crystal, theory, remark, result
La0.5Bi0.5ScO3/LaLuO3 on LaInO3(001), an ML model of a dielectric-dependent hybrid with spin–orbit coupling, this method failed a lab check, conduction band step from La0.5Bi0.5ScO3 to LaLuO3 2.55 eV
"interface of CaZr0.25Sn0.75O3 with KTaO3, strained to AgNbO3 (001)", an ML model of a dielectric-dependent hybrid with spin–orbit coupling, this method failed a lab check, conduction band step from CaZr0.25Sn0.75O3 to KTaO3 -1.56 eV
"interface of SrTiO3 with AgTa0.5Nb0.5O3, strained to K0.5Ag0.5Ta0.75Sb0.25O3 (001)", an ML model of a dielectric-dependent hybrid with spin–orbit coupling, this method failed a lab check, conduction band step from SrTiO3 to AgTa0.5Nb0.5O3 -0.30 eV
"interface of LaGa0.75Sc0.25O3 with KNbO3, strained to SrHf0.25Ti0.75O3 (001)", an ML model of a dielectric-dependent hybrid with spin–orbit coupling, this method failed a lab check, conduction band step from LaGa0.75Sc0.25O3 to KNbO3 -3.48 eV
"interface of KNbO3 with AgTaO3, strained to BaTiO3 (001)", an ML model of a dielectric-dependent hybrid with spin–orbit coupling, this method failed a lab check, conduction band step from KNbO3 to AgTaO3 0.80 eV
"interface of Ba0.5Ca0.5Zr0.5Hf0.5O3 with SrZr0.25Sn0.75O3, strained to La0.5Bi0.5ScO3 (001)", an ML model of a dielectric-dependent hybrid with spin–orbit coupling, this method failed a lab check, conduction band step from Ba0.5Ca0.5Zr0.5Hf0.5O3 to SrZr0.25Sn0.75O3 -0.52 eV
"interface of β-Al1.25In0.5Ga0.25O3 with β-Al0.75In0.5Ga0.75O3, strained to β-Ga2O3 (001)", an ML model of a dielectric-dependent hybrid with spin–orbit coupling, this method failed a lab check, conduction band step from β-Al1.25In0.5Ga0.25O3 to β-Al0.75In0.5Ga0.75O3 -0.39 eV
"interface of β-In0.25Ga1.75O3 with β-AlGaO3, strained to β-Al1.25Ga0.75O3 (010)", an ML model of a dielectric-dependent hybrid with spin–orbit coupling, this method failed a lab check, conduction band step from β-In0.25Ga1.75O3 to β-AlGaO3 1.49 eV
"interface of β-Al0.75In0.5Ga0.75O3 with β-AlGaO3, strained to β-Al0.75Ga1.25O3 (−201)", an ML model of a dielectric-dependent hybrid with spin–orbit coupling, this method failed a lab check, conduction band step from β-Al0.75In0.5Ga0.75O3 to β-AlGaO3 0.77 eV
"interface of NaTa0.25Sb0.75O3 with AgTaO3, strained to La0.5Bi0.5Al0.25Sc0.75O3 (001)", an ML model of a dielectric-dependent hybrid with spin–orbit coupling, this method failed a lab check, conduction band step from NaTa0.25Sb0.75O3 to AgTaO3 0.45 eV
"interface of K0.5Ag0.5NbO3 with PbSnO3, strained to Ba0.5Ca0.5Hf0.25Sn0.75O3 (001)", an ML model of a dielectric-dependent hybrid with spin–orbit coupling, this method failed a lab check, conduction band step from K0.5Ag0.5NbO3 to PbSnO3 0.56 eV
PbZr0.75Ti0.25O3/PbZr0.25Ti0.75O3 on BaTiO3(001), an ML model of a dielectric-dependent hybrid with spin–orbit coupling, this method failed a lab check, conduction band step from PbZr0.75Ti0.25O3 to PbZr0.25Ti0.75O3 -0.63 eV
"interface of NaTa0.25Nb0.75O3 with SrTi0.75Ge0.25O3, strained to Ca0.5Pb0.5HfO3 (001)", an ML model of a dielectric-dependent hybrid with spin–orbit coupling, this method failed a lab check, conduction band step from NaTa0.25Nb0.75O3 to SrTi0.75Ge0.25O3 0.34 eV
BaGeO3/PbHfO3 on PrScO3(001), an ML model of a dielectric-dependent hybrid with spin–orbit coupling, this method failed a lab check, conduction band step from BaGeO3 to PbHfO3 2.16 eV
"interface of β-Al0.5In0.25Ga1.25O3 with β-Al0.75Ga1.25O3, strained to β-Al0.25In0.25Ga1.5O3 (001)", an ML model of a dielectric-dependent hybrid with spin–orbit coupling, this method failed a lab check, conduction band step from β-Al0.5In0.25Ga1.25O3 to β-Al0.75Ga1.25O3 0.39 eV
"interface of SrZrO3 with SrSnO3, strained to K0.5Ag0.5Ta0.75Sb0.25O3 (001)", an ML model of a dielectric-dependent hybrid with spin–orbit coupling, this method failed a lab check, conduction band step from SrZrO3 to SrSnO3 -1.64 eV